Approximate values from a learned model for possibly hypothetical materials

[ML-r2SCAN+rVV10] RbTl2NbS4 (C2): effective hole mass = 1.1 m_0
[ML-r2SCAN+rVV10] amorphous Ta71In19Si7Mo3 oxide (remark: a learned potential made the glass): mass density = 7.1 g/cm³
[ML-r²SCAN] ZrSi gate electrode on ZrO2, interfacial oxygen 7 nm⁻² (remark: a learned potential made the glass; this method failed a lab check): eWF = 3.8 eV
[ML-r²SCAN] LiIr7O16 (P4/mmm) (remark: without LO-TO splitting): top zone-centre optical mode = 742 1/cm